Learned estimates of DFT results for known or invented materials (not simulated directly)

ML-RPBE run on orthorhombic Zr3S4 (201) surface (Cmmm, no. 65) finished: adsorption energy of N by RPBE = -0.01 eV
ML-r2SCAN+rVV10 with HSE06 band edges run on P4mm BaTiO3(110) on I4/mmm RbAgO(100) finished: valence offset (film less substrate) = -1.05 eV
ML-r2SCAN with HSE06 band edges run on diamond(110) covered by Zr3Cu4Si2 (remark: this method failed a lab check) finished: electron barrier = 4.28 eV
ML-r²SCAN run on AlAs(110) covered by ZrAl3 finished: interface energy = 1.18 J/m²
ML-r2SCAN+D3 run on glassy Ge0.66Se0.04S0.3 (remark: a learned potential made the glass) finished: formation energy = -0.06 eV/atom
ML-r²SCAN run on cubic IrCo (Pm-3m, no. 221) finished: shear modulus = 138 GPa
ML-r²SCAN run on glassy Ti0.5Ta0.39Al0.11O2.14 (remark: a learned potential made the glass) finished: static dielectric constant = 21.4
ML-r²SCAN run on AgV4W5 (P4/mmm) finished: bulk modulus = 228 GPa